# Approximate values from a learned model (not calculations)

[ML-DFT (r2SCAN)] NbVMoRu (P4mm): stiffness coefficient c66 = 80.4 GPa
[ML-DFT (r2SCAN)] V₄Ru₅In (P4/mmm): stiffness coefficient c66 = 105.1 GPa
[ML-r2SCAN+rVV10] BaInTiSb₂ (Cmc2₁): stiffness coefficient c66 = 25.6 GPa
[ML-DFT (r2SCAN)] AgNpSe₃ (Pnma): stiffness coefficient c66 = 23.5 GPa
[ML-r2SCAN+rVV10 and r2SCAN] Cs₄SiS₄ (P4₂/nmc): stiffness coefficient c66 = 9.2 GPa
[ML-DFT (r2SCAN)] La₃ZnSi₃ (Cmcm): stiffness coefficient c66 = 47.5 GPa
[ML-DFT (r2SCAN)] LaNiC₂ (Cc): stiffness coefficient c66 = 64.9 GPa
[ML-DFT (r2SCAN)] Ca₂MgZn₄Si₃ (P4̄m2): stiffness coefficient c66 = 44.3 GPa
[ML-DFT (r2SCAN)] La₂Au₅Ge₃ (Ibam): stiffness coefficient c66 = 26.6 GPa
[ML-DFT (r2SCAN)] Y2PdPt3Ga4 (P-4m2): stiffness coefficient c66 = 27.9 GPa
[ML-DFT (r2SCAN)] Ti₃₀Zn₂Ni₁₅Mo₃Rh₂ (Cmmm): stiffness coefficient c66 = 64.0 GPa
[ML-DFT (r2SCAN)] V₃Co (Immm): stiffness coefficient c66 = 90.1 GPa
[ML-DFT (r2SCAN)] BaPt₂Al₂ (I4/mmm): stiffness coefficient c66 = 21.1 GPa
[ML-r2SCAN+rVV10 and r2SCAN] C₁₂H₂₄Br₂CoN₆O₇ (C2): stiffness coefficient c66 = 7.6 GPa
[ML-DFT (r2SCAN)] Cu₃Pd₄Rh₂Au₆ (I4/mmm): stiffness coefficient c66 = 45.1 GPa
[ML-DFT (r2SCAN)] Fe₃Pd₃Ga₂ (Pmmm): stiffness coefficient c66 = 77.6 GPa
[ML-DFT (r2SCAN)] NdOsGeSi₂ (I4mm): stiffness coefficient c66 = 64.6 GPa
[ML-DFT (r2SCAN)] NbLa₃Mg₄ (Pmmm): stiffness coefficient c66 = 37.2 GPa
[ML-DFT (r2SCAN)] Th4FeZn (P4/mcc): stiffness coefficient c66 = 21.4 GPa
[ML-r2SCAN+U] TiMnP₂O₇ (P1̄): stiffness coefficient c66 = 52.5 GPa
[ML-DFT (r2SCAN)] SrSc₄Pt₅ (P4/mmm): stiffness coefficient c66 = 51.7 GPa
[ML-r2SCAN+U] MgCr₂(PO₄)₂ (P1̄): stiffness coefficient c66 = 50.7 GPa
[ML-DFT (r2SCAN)] AgLiO₂ (Pmmm): stiffness coefficient c66 = 46.2 GPa
[ML-DFT (r2SCAN)] Ti₄PbN₂ (Cmcm): stiffness coefficient c66 = 110.1 GPa
[ML-DFT (r2SCAN)] HfZrSi (P4/nmm): stiffness coefficient c66 = 123.0 GPa
[ML-DFT (r2SCAN)] Ti₆Ta₂Mo (P1̄): stiffness coefficient c66 = 52.1 GPa
[ML-DFT (r2SCAN)] Ca8PtZn2 (C2/m): stiffness coefficient c66 = 14.8 GPa
[ML-DFT (r2SCAN)] La₂NbPt₃Ge₄ (P2/c): stiffness coefficient c66 = 47.9 GPa
[ML-DFT (r2SCAN)] Sc₂NiSnN (Pnma): stiffness coefficient c66 = 69.5 GPa
[ML-r2SCAN+U] CaDyFe₄O₇ (P1): stiffness coefficient c66 = 45.1 GPa
[ML-DFT (r2SCAN)] In₂TlPdP₂O₂ (P4̄m2): stiffness coefficient c66 = 31.3 GPa
[ML-r2SCAN+U] Ba₂HgMn(P₂O₇)₂ (P1): stiffness coefficient c66 = 23.4 GPa